Crystal, Symmetry, Case, Theory, Result
Hf3TiSi8Ni6, Cmce, (010) surface, "ML-BEEF-vdW, on RPBE's structures", ΔE_OH* (BEEF-vdW) -0.9 eV
TbFe2SiC, Cmcm, (011) surface, an ML model of the study of adsorption in HSE06 (starting from r2SCAN's structures), hydrogen adsorption energy calculated with the HSE06 hybrid functional -0.9 eV
tetragonal BaCa₄Ga₄Pd₂Y₂(101), No. 129, -, ML-RPBE, H adsorption energy (RPBE) -0.6 eV
cubic Bi₂Pd₃S₂(110), No. 199, -, ML-DFT-r2SCAN, r2SCAN-calculated oxygen adsorption energy ΔE_O 1.0 eV